ML estimates for possibly hypothetical materials:

With ML-r²SCAN+rVV10 shifted to the HSE06 gap, we obtain for SrZn₃Pb₂S₃ (P1) a static electronic birefringence of 0.3.

Calculations on Sb₄Se₄ (C2/c) with ML-r²SCAN+rVV10 shifted to the HSE06 gap yield a static electronic birefringence of 0.7.

With ML-r²SCAN+rVV10 shifted to the HSE06 gap, we obtain for Cs₂NpBr₄Cl₂ (R32) a static electronic birefringence of 0.018.

Calculations on C₂₆H₂₀Sb₂ (C2) with ML-r²SCAN+rVV10 shifted to the HSE06 gap yield a static electronic birefringence of 0.16.

Calculations on ordered NaLiSn₀.₅Ge₀.₅F₆ (P6₃mc) with ML-r²SCAN shifted to the HSE06 gap yield a static electronic birefringence of 0.005.

With ML-r²SCAN+U shifted to the HSE06 gap, we obtain for K₃Co₂F₉ (C2) a static electronic birefringence of 0.03.

Calculations on La₂LuNiO₇ (Imma) with ML-r²SCAN shifted to the HSE06 gap yield a static electronic birefringence of 0.21.

With ML-r²SCAN+rVV10 shifted to the HSE06 gap, we obtain for Li2LaYSe4 (P4/nbm) a static electronic birefringence of 0.04.

Calculations on MgBi2O6 (P63/mcm) with ML-r²SCAN shifted to the HSE06 gap yield a static electronic birefringence of 0.13.

With ML-r²SCAN+rVV10 shifted to the HSE06 gap, we obtain for Ba₂ScGa₃GeSe₁₁ (R3) a static electronic birefringence of 0.10.

Calculations on As₁₃H₁₃F₃N₂O₄S (P1̄) with ML-r²SCAN+rVV10 shifted to the HSE06 gap yield a static electronic birefringence of 0.18.

With ML-r²SCAN shifted to the HSE06 gap, we obtain for Mg₂Sn₅Se₁₂ (P2/m) a static electronic birefringence of 0.15.

Calculations on K₄MgSc₄Be₃F₂₄ (I4̄) with ML-r²SCAN shifted to the HSE06 gap yield a static electronic birefringence of 0.006.

With ML-r²SCAN shifted to the HSE06 gap, we obtain for HgRuSbO₆ (P4₂nm) a static electronic birefringence of 0.13.

Calculations on Cd₄MnSe₅ (I4̄) with ML-r²SCAN+rVV10 shifted to the HSE06 gap yield a static electronic birefringence of 0.003.

With ML-r²SCAN+U shifted to the HSE06 gap, we obtain for MgBaO4 (Pmn21) a static electronic birefringence of 0.10.

With ML-r²SCAN+U shifted to the HSE06 gap, we obtain for Li₂PuCl₅ (Cm) a static electronic birefringence of 0.05.

With ML-r²SCAN+rVV10 shifted to the HSE06 gap, we obtain for Na2P3 (Fmmm) a static electronic birefringence of 0.8.

Calculations on CaFe₂Se₆ (Cmc2₁) with ML-r²SCAN+rVV10 shifted to the HSE06 gap yield a static electronic birefringence of 0.6.

With ML-r²SCAN shifted to the HSE06 gap, we obtain for Sr₆CaNb₂CdSb₂O₁₈ (P3̄m1) a static electronic birefringence of 0.019.

Calculations on V3MoF17 (C2/c) with ML-r²SCAN+U shifted to the HSE06 gap yield a static electronic birefringence of 0.09.

With ML-r²SCAN+rVV10 shifted to the HSE06 gap, we obtain for Ca₄Ag₂SbSeBr₁₃ (C2/c) a static electronic birefringence of 0.26.

Calculations on Na₃AlCr₂O₆ (C2/m) with ML-r²SCAN+U shifted to the HSE06 gap yield a static electronic birefringence of 0.11.

With ML-r²SCAN shifted to the HSE06 gap, we obtain for AlAsH₆C₆O₈ (I4₁/a) a static electronic birefringence of 0.03.